YZn3 on AlN(0001) | ML-r²SCAN with HSE06 band edges (remark: this method failed a lab check) | n-type barrier height: 2.48 eV
As2Se3 (P21/c), O replacing Se | an ML model of the study of a defect (r²SCAN+rVV10, against HSE06's band edges) (remark: further charges may be stable) | defect formation enthalpy at mid-gap EF under the growth conditions most favourable to the defect: 0.45 eV
andalusite (Al2SiO5), Hf replacing Al | ML-HSE06 (remark: further charges may be stable) | charge-state transition level (1+/0) referenced to the VBM: 5.88 eV
KScO2 (P63/mmc) | ML-r²SCAN+rVV10 | predicted band gap: 4.33 eV
Mg2ZnGa8 (P4/mmm) | ML-r2SCAN | predicted band gap: 0.00 eV
ordered HfSn0.25Ge0.75Te (P-42m) | ML-r2SCAN | ρ(300 K): 18.5 μΩ·cm
HfGe3O8 (Immm) | ML-r²SCANh | static dielectric constant κ: 18.6
TiNiCo2 (P63/mmc), neutral Ti vacancy, Ti-rich | ML-r2SCAN | defect formation energy: 3.36 eV
In0.5625Al0.125Ga0.3125As/In0.1875Al0.75Ga0.0625As on a (001) InP substrate | ML-HSE06 with spin–orbit coupling (remark: this method failed a lab check) | valence-band offset (In0.5625Al0.125Ga0.3125As minus In0.1875Al0.75Ga0.0625As): 0.24 eV
Cu5Ag2GePt3 (I212121) | ML-r2SCAN | predicted band gap: 0.00 eV
CrWO5 (C2/c) | ML-r²SCAN+U | predicted band gap: 0.39 eV
CaVBi7W3O23 (P21/c), Cr replacing vanadium, in the growth that favours it most | ML-r²SCAN with HSE06 band edges (remark: further charges may be stable) | E_form (EF at midgap): 0.18 eV
Ge0.90625Si0.09375/Si on a (001) Si0.5Ge0.5 substrate | ML-HSE06 with spin–orbit coupling (remark: this method failed a lab check) | conduction-band offset (Si minus Si0.09375Ge0.90625): -0.65 eV
Fr2Li3Br5 (C2/m) | ML-r²SCAN and r²SCAN+rVV10 | static dielectric constant κ: 8.1
a-AlLa (atomic ratio Al:La = 67:33) | ML-r2SCAN (remark: a learned potential made the glass; the modulus is about 15% above a fully relaxed glass's) | elastic modulus (E): 64 GPa
Re(0001) on TiSi(210) (FeB structure) | ML-r²SCAN+rVV10 (remark: this method failed a lab check) | reversible work per unit area to separate the interface into two free surfaces: 4.21 J/m^2